Estimates for ideal, clean interfaces

| Formula | Theory | Remark | Work of separation [J/m²] |
|---|---|---|---|
| Pm-3m Po(100) on Pm-3n Nb3Pt(110) | estimated r²SCAN+rVV10 | - | 2.9 |
| Ti2N(110)/YPt2(110) interface | estimated r²SCAN+rVV10 | - | 4.1 |
| I4/m Ti5Te4(110) on I-42d AgAlTe2(110) | estimated r²SCAN+rVV10 | this method failed a lab check: work of separation | 0.4 |
| Au(100)/ScGe(111) interface | estimated r²SCAN+rVV10 | - | 2.3 |
| V3Sb(110)/NbIr(110) interface | estimated r²SCAN+rVV10 | - | 5.2 |
| Pm-3m Ni3Si(100) on P21/m TaS3(10-2) | estimated r²SCAN+rVV10 | - | 2.4 |
| FeAs2(010)/ScAl3N4(010) [wurtzite (11-20)] interface | estimated r²SCAN+rVV10 | - | 1.2 |
| R-3m AgScO2(01-12) on I-42d AgInSe2(101) | estimated r²SCAN+rVV10 | - | 0.9 |
| P63/mmc Hf(10-10) on P-6m2 WC(10-11) | estimated r²SCAN+rVV10 | - | 4.6 |
| tetragonal zirconia-type HfO2(101) covered by Al(001) | estimated r²SCAN+rVV10 | this method failed a lab check: a work of adhesion's change between two substrates | 0.8 |
| BaAg2(112)/FeAl3Si2(001) interface | estimated r²SCAN+rVV10 | - | 2.3 |
| Fe(110)/TaC(100) interface | estimated r²SCAN+rVV10 | - | 3.1 |
| Pm-3n V3Sn(100) on Pm-3m MgAu(100) | estimated r²SCAN+rVV10 | - | 2.5 |
| R-3m Th3N4(0001) on R-3m GeSb2Te4(0001) | estimated r²SCAN+rVV10 | - | 0.3 |
| VN(100)/Ir3Ge7(100) interface | estimated r²SCAN+rVV10 | - | 1.5 |
| SrMoO4(001) covered by Pb(001) | estimated r²SCAN+rVV10 | this method failed a lab check: a work of adhesion's change between two substrates | 0.3 |
| Ni2Ge(101)/InGaZnO4(11-20) interface | estimated r²SCAN+rVV10 | this method failed a lab check: work of separation | 1.5 |
| RbCl(110)/ZrGeO4(112) interface | estimated r²SCAN+rVV10 | - | 0.6 |
| Ru(10-10)/SrPd2(100) interface | estimated r²SCAN+rVV10 | - | 3.2 |
| Pnma Ru2Si(100) on P63/mmc Tb(0001) | estimated r²SCAN+rVV10 | - | 4.6 |
| NbAu2(10-10)/BaAgSb(10-10) interface | estimated r²SCAN+rVV10 | this method failed a lab check: work of separation | 1.5 |
| PdGe(011)/WC(10-10) interface | estimated r²SCAN+rVV10 | - | 2.1 |
| R-3m KYS2(10-14) on Fm-3m NaBr(110) | estimated r²SCAN+rVV10 | - | 0.4 |
| Fm-3m ScB12(100) on Cmcm InPO4(011) | estimated r²SCAN+rVV10 | this method failed a lab check: work of separation | 2 |